# ML estimates for real and hypothetical materials (not simulated directly)

C14Cs3 (C2/m, monoclinic) was studied in ML-r²SCAN, where its room-temperature resistivity equals 13 μΩ cm.
The (1 0 5) surface plane of NpSe2Zr (I41/amd, tetragonal) was studied in ML-r²SCAN, where its work function Φ equals 3.1 eV.
GaSnV2 (I4/mcm, tetragonal) was studied in ML-r²SCAN, where its bulk modulus K equals 95 GPa.
Within ML-r²SCAN, BaSr4Al12SnTe24 (C2) is found to have a bulk modulus K of 24 GPa.
Within ML-r²SCAN+rVV10, the (1 0 0) surface plane of HfOSbSi2 (Pm-3m, cubic) is found to have a γ_surf of 0.4 J/m^2.
Within ML-r²SCAN with HSE06 band edges, a missing H atom (v_H) in C7H15B10N (P-1, triclinic) (under the most favorable growth conditions for the defect) (remark: further charges may be stable) is found to have a defect formation enthalpy with the Fermi energy at midgap of 1.5 eV.
PtSe2 (P21/c) (at 300 K) was studied in ML-r²SCAN+rVV10, where its lattice contribution to thermal conductivity in the isotopically pure limit equals 24 W m⁻¹ K⁻¹.
Sc(0001) on ZrO2-ended BaZrO3(001) (cubic perovskite structure) was studied in ML-r²SCAN+rVV10 with HSE06 band edges, where its electron barrier height equals 0.3 eV.